Estimated by a model fitted to DFT

formula  space group  case  functional  remark  charge-state transition level (3-/2-) referenced to the VBM [eV]
monoclinic HfO2  P21/c  vacancy of O next to interstitial Cu  ML-estimated HSE06  shallow levels aren't counted  5.59